The (111) facet of cubic MgMoHf (F-43m) was studied in an ML model of the study of adsorption in HSE06+D4 (starting from r²SCAN+rVV10's structures), where its CO adsorption energy (HSE06+D4) equals -2.8 eV.